Read every value below as a machine-learned estimate of what the stated method would give, not as a calculation or measurement. Some random noise has been added.

The table lists the ML-HSE06 E_b (neutral pair from neutral constituents, > 0 is attractive) for a defect pair of a vacancy on the nitrogen sublattice and an yttrium-for-nitrogen substitution in Si2N2O (Cmc21) as about 2.0 eV.
For Sr on Ge's site next to interstitial Hf in zinc-blende SiGe (F-43m, an ordered alloy), ML-HSE06 gives the binding energy (neutral pair from neutral constituents, positive means attraction) as about 3.05 eV.
The ML-r2SCAN number for the work of separation (relaxed separated slabs minus the joined interface, per unit area, with the impurity on its preferred side) of In (101) deposited over a sheet density of 1.3e15 F atoms per cm² on Ta-terminated tungsten carbide-structured TaN (0001) (remark: not checked against measurements) is 0.1 J m⁻².
The ML-HSE06 number for the binding energy (positive if they attract) (between neutral defects) of a vacancy of Zn next to Cu on Zn's site in ZnTe (F-43m) is -0.1 eV.
For the Se-on-Ge substitution at the buried interface of a-TiO2-covered Ge (001) (remark: an idealized interface; a learned potential made the glass), ML-r2SCAN gives the minimum segregation energy (interface minus semiconductor interior, at the most favourable site) as about -1.84 eV.
